# Output of a DFT surrogate

MnHgB4Se8 in C2 by ML-r²SCAN+rVV10 -> effective hole mass 1.85 m0
V3NiRu2 in Cmmm by ML-r2SCAN meta-GGA -> shear modulus μ 94 GPa
Zn2Eu2KSb3 in Pnma by ML-HSE06 hybrid DFT -> predicted bandgap energy 0.21 eV
a-Zr0.59Al0.16Hf0.13Si0.12O1.191N0.486 by ML-r²SCAN+rVV10 (remark: a learned potential made the glass) -> energy of formation ΔEf -2.91 eV atom⁻¹
V3B2(110) on Si(110) by ML-r²SCAN+rVV10 (remark: this method failed a lab check) -> interfacial work of separation 4.17 J m-2
VAgO2F2 in P2_1/m by ML-r2SCAN meta-GGA -> εs 18.6
Nd8Ga8Na16OS31(101) surface in P1 by ML-r2SCAN meta-GGA -> surface energy 0.53 J m-2
a-SiO2/(Cs,Na)Ox/a-HfO2 (Cs:Na = 75:25 in the interlayer) by ML-r2SCAN meta-GGA (remark: a learned potential made the glass; this method failed a lab check; the HfO2 is largely crystalline) -> threshold voltage shift -2.174 V
Ir3Si4(100) deposited on InN(11-20) by ML-r²SCAN+rVV10 with HSE06 band edges (remark: this method failed a lab check) -> electron barrier height -0.82 eV
Pt3Pd4Co2(120) surface in Cm by ML-r2SCAN meta-GGA -> work function φ 5.07 eV
Ru in P63/mmc, dilute Pt solute by ML-r2SCAN meta-GGA -> dissolution energy from the elemental solute 0.10 eV
La3InN4 in Cm by ML-HSE06 hybrid DFT -> electronic dielectric constant 6.61